Note: every value here is a machine-learned estimate of the named method's result; none was calculated or measured. Some random noise has been added.

Applied to the first-neighbour pair formed by an interstitial Mn atom and an interstitial C atom in AlAs (remark: all defects neutral), ML-HSE06 gives the defect-pair binding energy as 3.0 eV.
ML-HSE06 | the defect in silicon made by adding interstitial Zn to a vacant site bordered by two As in substitutional positions | neutral-interstitial binding energy | 4.7 eV
If you need the bulk-to-interface segregation energy for the VIr/Si(111) heterointerface hosting one Ti atom in an interstitial position (remark: an idealized interface), ML-r2SCAN gives -1.67 eV.
As for an extra Fe atom between lattice sites next to In on the Zr sublattice in Hf0.5Zr0.5O2 in hafnia's polar orthorhombic form, with Hf and Zr in alternate (001) planes, the neutral binding energy (referenced to the two isolated neutral defects, positive if pairing is favoured) with ML-HSE06 comes out at 5.06 eV.
We consider an interstitial Ru atom adjacent to interstitial Cu in BN (F-43m), for which the ML-HSE06 binding energy (separated minus paired, all defects neutral) is 2.01 eV.
As for Zr on the Ga sublattice immediately neighbouring the Ga monovacancy in GaSb (F-43m) (remark: all defects neutral), the pair binding energy with ML-HSE06 comes out at 1.03 eV.
The pair binding strength (energy by which the neutral pair lies below its separate neutral constituents) that ML-HSE06 assigns to the Co_i defect immediately neighbouring substitutional Mn on the Ge site in germanium is about 1.9 eV.
